{"compound": "YPd5Tl", "space_group": "Cmmm", "method": "ML-DFT-r2SCAN", "remark": "probably metallic, and in good metals electrons carry most of the heat", "theoretical minimum κL [W/(m K)]": 0.656}
{"compound": "ordered Th5Hf2.5Ti0.5O16", "space_group": "P2", "method": "ML-DFT-r2SCAN", "theoretical minimum κL [W/(m K)]": 1.08}